crystal & method & remark & result \\
\hline
Si$_{36.3}$Sc$_{1.1}$O$_{39.4}$N$_{23.2}$ glass & ML-HSE06 & a learned potential made the glass & predicted bandgap with tail states 4.3 eV \\
amorphous As21Sb16Te37S26 & ML-r2SCAN+D3 & a learned potential made the glass & predicted electronic band gap ignoring tail states 1.2 eV \\
germanium-arsenic-antimony-sulfur glass (25 at.% Ge, 33 at.% As, 8 at.% Sb and 34 at.% S) & ML-HSE06 & a learned potential made the glass & predicted electronic band gap ignoring tail states 1.8 eV \\
amorphous As89Ta11 oxynitride with 40% N & ML-HSE06 & a learned potential made the glass & predicted bandgap with tail states 3.0 eV \\
amorphous Si42S58 & ML-r2SCAN+D3 & a learned potential made the glass & predicted electronic band gap ignoring tail states 2.6 eV \\
gallium-arsenic-sulfur glass (11 at.% Ga, 13 at.% As and 76 at.% S) & ML-HSE06 & a learned potential made the glass & predicted electronic band gap ignoring tail states 2.4 eV \\
amorphous Si24As9Se49Te18 & ML-HSE06 & a learned potential made the glass & predicted electronic band gap ignoring tail states 2.3 eV \\
Y$_{22}$Si$_{14.6}$Ti$_{1.9}$O$_{52.2}$N$_{9.2}$ glass & ML-r2SCAN & a learned potential made the glass & predicted bandgap with tail states 3.1 eV \\
amorphous Ge8Ga4S22Se66 & ML-r2SCAN+D3 & a learned potential made the glass & predicted electronic band gap ignoring tail states 1.7 eV \\
amorphous Mg48Al35Mo10Si7 oxide & ML-HSE06 & a learned potential made the glass & predicted bandgap with tail states 4.4 eV \\
Si$_{15.9}$Ta$_{14.9}$Al$_{1.6}$O$_{59.4}$N$_{8.1}$ glass & ML-HSE06 & a learned potential made the glass & predicted bandgap with tail states 4.0 eV \\
amorphous Mg52Si31Y17 oxide & ML-r2SCAN & a learned potential made the glass & predicted bandgap with tail states 4.2 eV \\